| Formula | Space group | Case | Functional | Remark | Formation energy E_f of the defect with charge -1 for a Fermi level at the top of the valence band [eV] |
|---|---|---|---|---|---|
| Y2W2O9 | P42/mnm | fluorine substitutional on oxygen (FO), in the growth that favours it most | ML-r2SCAN with HSE06 band edges | further charges may be stable | 5.23 |
| SrMgZn2O4 | I-42m | antisite strontium on the magnesium sublattice (SrMg), in the growth that favours it most | ML-r2SCAN with HSE06 band edges | further charges may be stable | 5.60 |
| Ba2LaAg5Se6 | C2/m | fluorine substitutional on selenium (FSe), in the growth that favours it most | ML-r2SCAN with HSE06 band edges | further charges may be stable | 3.41 |
| MgWTeO6 | P-421m | antisite tellurium on the tungsten sublattice (TeW), in the growth that favours it most | ML-r2SCAN+rVV10 with HSE06 band edges | further charges may be stable | 3.93 |
| Ag3VSe3S | R3m | nitrogen substitutional on sulfur (N_S), in the growth that favours it most | ML-r2SCAN+rVV10 with HSE06 band edges | further charges may be stable | 3.27 |
| Au2ZnSiO4 | Pmn21 | aluminum substitutional on zinc (AlZn), in the growth that favours it most | ML-r2SCAN with HSE06 band edges | further charges may be stable | 4.02 |
| ZnSiP2 | I-42d | Al on Zn's site, in the growth that favours it most | ML-r2SCAN with HSE06 band edges | further charges may be stable | 3.66 |
| CuV3O8 | P21/c | fluorine substitutional on oxygen (F_O), in the growth that favours it most | ML-r2SCAN with HSE06 band edges | further charges may be stable | 2.83 |
| SrCuSF | P4/nmm | phosphorus substitutional on sulfur (PS), in the growth that favours it most | ML-r2SCAN with HSE06 band edges | further charges may be stable | 2.91 |
| Ba2Si3O8 | P21/c | chlorine substitutional on oxygen (ClO), in the growth that favours it most | ML-r2SCAN with HSE06 band edges | further charges may be stable | 7.49 |
| Cu2ZnSiTe3S | Cm | palladium substitutional on copper (PdCu), in the growth that favours it most | ML-r2SCAN with HSE06 band edges | further charges may be stable | 2.14 |
| ZnSnO3 | R3c | Mg on Sn's site, in the growth that favours it most | ML-r2SCAN with HSE06 band edges | further charges may be stable | 4.70 |
| AgZn2AlS4 | I-42m | antimony substitutional on zinc (SbZn), in the growth that favours it most | ML-r2SCAN with HSE06 band edges | further charges may be stable | 3.94 |
| CaPbSe2 | R-3m | tin substitutional on calcium (SnCa), in the growth that favours it most | ML-r2SCAN+rVV10 with HSE06 band edges | further charges may be stable | 1.80 |
| GaS | P63/mmc | oxygen substitutional on sulfur (OS), in the growth that favours it most | ML-r2SCAN+rVV10 with HSE06 band edges | further charges may be stable | 3.29 |
| WSe2 | P63/mmc | nitrogen substitutional on selenium (NSe), in the growth that favours it most | ML-r2SCAN+rVV10 with HSE06 band edges | further charges may be stable | 1.72 |
| ordered Hg0.5Cd0.5Te | Pmn21 | interstitial hydrogen (H_i), in the growth that favours it most | ML-r2SCAN+rVV10 with HSE06 band edges | further charges may be stable | 2.69 |
| Rb2Te3 | Pnma | selenium substitutional on tellurium (SeTe), in the growth that favours it most | ML-r2SCAN+rVV10 with HSE06 band edges | further charges may be stable | 1.57 |
| Bi12SnO20 | I23 | nitrogen substitutional on oxygen (NO), in the growth that favours it most | ML-r2SCAN with HSE06 band edges | further charges may be stable | 4.63 |
| La2Ti2SiO9 | C2/m | germanium substitutional on silicon (GeSi), in the growth that favours it most | ML-r2SCAN with HSE06 band edges | further charges may be stable | 4.69 |
| GaAs | F-43m | antisite gallium on the arsenic sublattice (GaAs), in the growth that favours it most | ML-r2SCAN+rVV10 with HSE06 band edges | further charges may be stable | 2.00 |
| LaBiCu2O2Se2 | P4mm | fluorine substitutional on selenium (FSe), in the growth that favours it most | ML-r2SCAN with HSE06 band edges | further charges may be stable | 3.04 |
| C15H12FN3O2 | P-1 | F vacancy, in the growth that favours it most | ML-r2SCAN with HSE06 band edges | further charges may be stable | 4.29 |
| RbLi2BO3 | Pmmn | Li on Rb's site, in the growth that favours it most | ML-r2SCAN with HSE06 band edges | further charges may be stable | 6.48 |